Learned estimates of DFT results for real and hypothetical materials.

non-crystalline Se-Sb-Ge (27 at.% Sb and 13 at.% Ge, balance Se)
functional: ML-HSE06
remark: a learned potential made the glass
estimated gap without tail states: 2.05 eV

NiSi2 on ZnO(000-1)
functional: ML-r2SCAN with HSE06 band edges
remark: this method failed a lab check
electron barrier: -0.07 eV